Surrogate-model predictions (not calculations):

compound	functional	minimum interfacial distance [Å]
chalcopyrite AgGaTe$_{2}$(101)/orthorhombic CaCl$_{2}$(010) junction	ML-r²SCAN+rVV10	2.4